Surrogate-model predictions

P6/mmm CoSn(0001) on R-3m Bi(0001) | ML-predicted r2SCAN+rVV10 | work of separation: 1.4 J/m²
film of Fm-3m palladium(110) on P2_1/c NdCuS2(001) | ML-predicted r2SCAN+rVV10 (remark: this method failed a lab check: work of separation) | work of separation: 2.2 J/m²
film of Fm-3m dirhodium phosphide (100) on F-43m ScPtSb(100) | ML-predicted r2SCAN+rVV10 (remark: this method failed a lab check: work of separation) | work of separation: 3.2 J/m²
Fm-3m Ag(100) on Fd-3m YIr2(110) | ML-predicted r2SCAN+rVV10 | work of separation: 2.6 J/m²
film of Pnma tin sesquisulfide (001) on P6_3mc magnesium telluride (10-10) | ML-predicted r2SCAN+rVV10 | work of separation: 0.3 J/m²
film of Fm-3m platinum(100) on Fm-3m barium selenide (100) | ML-predicted r2SCAN+rVV10 (remark: this method failed a lab check: work of separation) | work of separation: 1.5 J/m²
P4/nmm ZrSiS(001) on R-3 Mo3Te4(10-11) | ML-predicted r2SCAN+rVV10 | work of separation: 0.5 J/m²
film of R-3c LaCuO3(10-14) on Fm-3m nickel(110) | ML-predicted r2SCAN+rVV10 | work of separation: 3.1 J/m²
film of P-6m2 tungsten mononitride (10-10) on Pn-3m cuprous oxide (110) | ML-predicted r2SCAN+rVV10 (remark: this method failed a lab check: work of separation) | work of separation: 1.4 J/m²
Pm-3m YAg(100) on P63/mmc ScTe(10-11) | ML-predicted r2SCAN+rVV10 | work of separation: 1.7 J/m²
P63/mmc AuSn(10-11) on Pm-3m AuZn(100) | ML-predicted r2SCAN+rVV10 | work of separation: 2.1 J/m²
film of R-3m RbLuSe2(11-20) on R-3m KErS2(0001) | ML-predicted r2SCAN+rVV10 | work of separation: 0.4 J/m²
film of I4/mcm pentamolybdenum trisilicide (110) on Fddd titanium disilicide (010) | ML-predicted r2SCAN+rVV10 | work of separation: 3.7 J/m²
film of P6_222 niobium digermanide (0001) on Pmmn Cu3Al(001) | ML-predicted r2SCAN+rVV10 | work of separation: 3.2 J/m²
R-3m RbSmS2(10-14) on Fm-3m KI(110) | ML-predicted r2SCAN+rVV10 | work of separation: 0.3 J/m²
film of I-42m V3S(101) on Pm-3m HoHg(111) | ML-predicted r2SCAN+rVV10 | work of separation: 2.8 J/m²
film of P6_3/mmc ruthenium(0001) on Fd-3m YIr2(111) | ML-predicted r2SCAN+rVV10 | work of separation: 4 J/m²
film of P6_3/mcm Zr5Si3(10-10) on R-3m potassium lutetium sulfide (10-14) | ML-predicted r2SCAN+rVV10 (remark: this method failed a lab check: work of separation) | work of separation: 1.3 J/m²
film of R-3m bismuth(01-12) on Fm-3m rhodium(111) | ML-predicted r2SCAN+rVV10 | work of separation: 2.6 J/m²
film of P6/mmm YCu5(0001) on R-3c gallium fluoride (0001) | ML-predicted r2SCAN+rVV10 (remark: this method failed a lab check: work of separation) | work of separation: 2.9 J/m²
film of Pm-3n Nb3Pt(100) on Cmmm Ta5B6(010) | ML-predicted r2SCAN+rVV10 | work of separation: 6 J/m²
film of P2_13 PdGa(111) on Im-3m niobium(110) | ML-predicted r2SCAN+rVV10 | work of separation: 3.6 J/m²
film of I4/mmm TiGa3(112) on P4/nmm lanthanum fluorosulfide (101) | ML-predicted r2SCAN+rVV10 (remark: this method failed a lab check: work of separation) | work of separation: 1 J/m²
film of Pm-3m tetrairon nitride (110) on Fm-3m nickel disilicide (110) | ML-predicted r2SCAN+rVV10 | work of separation: 3.7 J/m²